Estimates only: a machine-learned model predicted what each named method would give, and no value below is a calculation or measurement. Some random noise has been added.

The work of separation (relaxed separated slabs minus the joined interface, per unit area, with the impurity on its preferred side) obtained with estimated r2SCAN for Au(001) on monoclinic tungsten trioxide-type WO3(001) with 9.2 atoms of C per square nanometre where the two meet (remark: not checked against measurements) is about 0.4 J/m2.
The predicted interfacial work of separation for Ru(0001) on PdCoO2(01-12) (delafossite structure) with a sheet density of 4.4e14 B atoms per cm² where the two meet (remark: this method has passed no lab check, and failed one on pairs that react), using estimated r2SCAN+rVV10, is 3.1 J/m2.
Based on estimated r2SCAN, the relaxed work of adhesion for RuO2(101) (rutile structure) coated with Pt(001), with 10.3 atoms/nm² of P at the boundary (remark: not checked against measurements) is estimated at 1.9 J/m2.
Note that the estimated r2SCAN+rVV10 relaxed interfacial work of separation for the TiN(001)/V2C(110) (ζ-Fe2N structure) junction incorporating 6.4e14 S atoms per square centimetre (remark: this method has passed no lab check, and failed one on pairs that react) is about 0.9 J/m2.
In this work, the relaxed work of separation (cost per unit area of detaching the film, with the impurity on the more favourable face) for an interface holding Mn at 0.88 monolayer coverage between Al3Sc(111) and IrO2(110) (rutile structure) (remark: not checked against measurements) at the estimated r2SCAN level is 3.4 J/m².
Note on Ta(110) bonded to rock salt-type NaCl(001) with 5.8 atoms of Cr per square nanometre in between (remark: this method failed a lab check: a work of adhesion's change between two substrates): relaxed work of adhesion with estimated r2SCAN+rVV10 is about 0.63 J/m².
What does estimated r2SCAN+rVV10 give for the relaxed work of separation (impurity left on the energetically preferred surface) of Au(001) on NaF(001) (rock salt structure) with B at 0.54 monolayer coverage where the two meet (remark: this method failed a lab check: a work of adhesion's change between two substrates)? 0.60 J/m².
